Rough figures, taken from calculations and perturbed at random.

The Em in the (0 0 1) plane obtained with approximate r2SCAN for Sb migration by the interstitial mechanism in YOF (R-3m, rhombohedral, charge +5) (remark: r2SCAN's barrier changed by +0.55 eV from the smaller supercell to the larger, so it may not be converged in the cell's size; In r2SCAN a form with the displaced host atom further from the guest, or the host further rearranged, lies up to 0.5 eV below the lowest compact form; In r2SCAN the search met a form with two or more host atoms on other elements' sites, 2.2 eV under the path's top; The r2SCAN search in 96 sites also met a path whose top is at only about 1.3 eV; The lowest form's or the saddle's largest moves, in the smaller cell and then in HSE06, add up to over 0.8 Å, so HSE06's value is less sure) is about 2.0 eV.
Going by approximate r2SCAN, the Em in the (0 0 1) plane for Zr migration by the interstitial mechanism in SiC (P63mc, 4H, charge 0, unpaired electrons: 2) (remark: If the spin changes on the way, to 0 unpaired electrons, the barrier in r2SCAN could be as low as 1.45 eV; If the spin changes on the way, to 0 unpaired electrons, the barrier in HSE06 could be as low as 1.50 eV) should be 1.95 eV.
We consider Au migration by the interstitial mechanism in ZrO2 (P21/c, monoclinic, charge +3), for which the approximate r2SCAN Em in the (1 0 0) plane is about 3.9 eV.
Using approximate HSE06, we find that the Em in the (0 0 1) plane for Ni migration by the interstitial mechanism in WSe2 (P63/mmc, bulk 2H, charge 0) is 1.67 eV.
Note on v_As-mediated S_As diffusion in zinc blende boron arsenide (q=0) (remark: In r2SCAN the search met a form with two or more host atoms on other elements' sites, 4.0 eV under the path's top; The program warned of excitonic_instability at the lowest form or on the highest hop, so an electronic state may not be the lowest; At the highest saddle the closed shell isn't the lowest electronic state): migration barrier in all three dimensions with approximate r2SCAN is 6.75 eV.
The approximate r2SCAN functional places the migration barrier in all three dimensions for migration of the F interstitial in diamond-cubic carbon (q=+1) (remark: The program warned of excitonic_instability at the lowest form or on the highest hop, so an electronic state may not be the lowest; At the highest saddle the closed shell isn't the lowest electronic state; If the spin changes on the way, to 2 unpaired electrons, the barrier in HSE06 could be as low as 4.49 eV) at 4.54 eV.
